ML estimates for real and hypothetical materials (not calculations).

ML-r2SCAN run on Sr5Mg9 (R-3m) finished: minimum unscreened plasma energy over polarizations = 3.13 eV
ML-r2SCAN run on Ni2FeAl2Ti (#81) finished: minimum unscreened plasma energy over polarizations = 2.54 eV
ML-r2SCAN run on Al9NiCa (#194) finished: minimum unscreened plasma energy over polarizations = 4.35 eV
ML-r2SCAN run on Hf3NiPd2ZnAl2 (Amm2) finished: minimum unscreened plasma energy over polarizations = 1.29 eV
ML-r2SCAN run on W2Ru5Bi (I4/mmm) finished: minimum unscreened plasma energy over polarizations = 2.76 eV
ML-r2SCAN run on Sc2Pt2In3Si (Cm) finished: minimum unscreened plasma energy over polarizations = 2.24 eV
ML-r2SCAN run on Zr6CrIn2 (P-62m) finished: minimum unscreened plasma energy over polarizations = 1.60 eV
ML-r2SCAN run on Al2Pt8Si (#12) finished: minimum unscreened plasma energy over polarizations = 3.40 eV